Surrogate-model predictions

Compound, Method, Remark, Result
Im-3m Mo(110) deposited on P-31m Ta2N(0001), surrogate r²SCAN+rVV10, -, work of separation (WoS) 6.23 J/m²
P43212 Y2Ge2O7(100) deposited on Fd-3m ZnAl2S4(111), surrogate r²SCAN+rVV10, -, work of separation (WoS) 1.52 J/m²
Fm-3m Cu(100) deposited on Pm-3m YAg(111), surrogate r²SCAN+rVV10, -, work of separation (WoS) 2.65 J/m²
Pm-3m TbHg(110) deposited on Pm-3m VRh3(100), surrogate r²SCAN+rVV10, -, work of separation (WoS) 3.58 J/m²
P63/mmc Be(0001) deposited on R-3c AlF3(0001), surrogate r²SCAN+rVV10, this method failed a lab check: work of separation, work of separation (WoS) 0.47 J/m²
F-43m GaAs(111)B deposited on P63/mmc CaIn2P2(0001), surrogate r²SCAN+rVV10, -, work of separation (WoS) 1.64 J/m²
Cmcm Zr3AlN(010) deposited on P-3m1 ZrS2(0001), surrogate r²SCAN+rVV10, this method failed a lab check: work of separation, work of separation (WoS) 2.46 J/m²
Fm-3m Co(100) on Fm-3m Au(100), surrogate r²SCAN+rVV10, -, work of separation (WoS) 3.36 J/m²
I41/amd CaCrO4(100) deposited on Fm-3m ZrO2(111), surrogate r²SCAN+rVV10, -, work of separation (WoS) 0.93 J/m²
Pm-3m HfRu(110) deposited on I4/m Zr5Te4(110), surrogate r²SCAN+rVV10, -, work of separation (WoS) 1.99 J/m²
P63/mmc Ti3Al(20-21) on Im-3m Na(111), surrogate r²SCAN+rVV10, -, work of separation (WoS) 1.19 J/m²
Zn(0001) coating on SrVO3(110), surrogate r²SCAN+rVV10, "this method has passed no lab check, and failed one on pairs that react", interfacial cleavage energy 0.69 J/m²
P63/mmc Ti2InN(0001) on P63/mmc Sc2O2S(0001), surrogate r²SCAN+rVV10, this method failed a lab check: work of separation, work of separation (WoS) 2.23 J/m²
Fm-3m ZrO2(111) on R-3m GaGeTe(0001), surrogate r²SCAN+rVV10, -, work of separation (WoS) 0.27 J/m²
Pm-3m HoTl(100) deposited on Pa-3 CoS2(100), surrogate r²SCAN+rVV10, -, work of separation (WoS) 4.2 J/m²
Fm-3m PtSn2(111) on Cmc21 Ca3Ti2O7(100), surrogate r²SCAN+rVV10, this method failed a lab check: work of separation, work of separation (WoS) 0.83 J/m²
Pm-3m VTc(110) deposited on P213 FeSi(110), surrogate r²SCAN+rVV10, this method failed a lab check: work of separation, work of separation (WoS) 5 J/m²
Pm-3m CoAl(100) deposited on Fd-3m HfW2(111), surrogate r²SCAN+rVV10, -, work of separation (WoS) 5.92 J/m²
Immm K2PtS2(001) deposited on I4/mmm Bi2O2Te(112), surrogate r²SCAN+rVV10, -, work of separation (WoS) 0.62 J/m²
Im-3m Nb(100) deposited on P-62m TaN(11-20), surrogate r²SCAN+rVV10, -, work of separation (WoS) 3.9 J/m²
I-42d AgInS2(110) deposited on Fddd Sc2Te3(001), surrogate r²SCAN+rVV10, -, work of separation (WoS) 1.01 J/m²
Imm2 Cu2SnTe3(010) deposited on P6/mmm SrAg5(10-10), surrogate r²SCAN+rVV10, -, work of separation (WoS) 1.33 J/m²
I-4 ZnAl2Se4(100) deposited on I-42d ZnSnP2(100), surrogate r²SCAN+rVV10, -, work of separation (WoS) 0.89 J/m²
Pmmn Cu3Sn(001) deposited on I4/mcm Mo2B(001), surrogate r²SCAN+rVV10, -, work of separation (WoS) 3.3 J/m²